# Output of a DFT surrogate for possibly hypothetical materials

At the ML-r²SCAN with HSE06 band edges level, Al on the Zn site in hexagonal BaZn(CO3)F2 in P6_3/m (Δμ at the growth limit of lowest defect ΔHf) (remark: further charges may be stable) shows a defect formation energy E^f for a mid-gap Fermi level of 0.41 eV.
According to ML-r2SCAN meta-GGA, hexagonal LaMgAg2 in P6_3/mmc has an electron-phonon resistivity at 300 K of 33.9 μΩ·cm.
According to ML-r²SCAN+rVV10, amorphous Zr0.49Ta0.45Al0.06O2.195 (remark: a learned potential made the glass) has a modulus of elasticity in tension of 115 GPa.
According to ML-HSE06 hybrid DFT, orthorhombic Sn2GeSe3 in Immm has a predicted E_gap of 0.07 eV.
According to ML-HSE06+SOC, the junction between Al0.4375Ga0.5625As0.3125P0.6875 and InxGa1−xP (x = 0.8125), (001) orientation, at the in-plane lattice constant of InP (remark: this method failed a lab check) has a valence band offset of Al0.4375Ga0.5625As0.3125P0.6875 with respect to In0.8125Ga0.1875P of 0.20 eV.
At the ML-r2SCAN meta-GGA level, NaAl3Ag2Te6 in R3 shows a r2SCAN-calculated ε_inf of 6.85.
At the ML-HSE06 hybrid DFT level, the (0001) surface plane of rhombohedral rubidium hexafluoroiridate(V) in R-3m (from the bulk band edges) shows an IP of 8.23 eV.
At the ML-r2SCAN meta-GGA level, monoclinic N2Ru5OB2 in P2/m shows a predicted E_gap of 0.00 eV.
According to ML-r2SCAN meta-GGA, the Ca–Mo antisite pair in hexagonal Ca3MoN3 in P6_3/m (charge: 0) has a formation energy of a pair of neighbouring anti-site defects of 4.75 eV.
According to ML-r²SCAN+rVV10 with HSE06 band edges, Pmn21 Ag3PS4(010) on I4mm Pb2ZrTiO6(110) [perovskite (100)] has a valence band offset of Ag3PS4 with respect to Pb2ZrTiO6 of 0.21 eV.
According to ML-r2SCAN meta-GGA, amorphous Cu48Zr52 (remark: a learned potential made the glass) has an E_form of -0.04 eV atom⁻¹.
According to ML-DD-RSH-CAM, a vacant N site in wurtzite-derived Zn2PN3 (remark: further charges may be stable) has a (0/+) CTL above the VBM of 3.42 eV.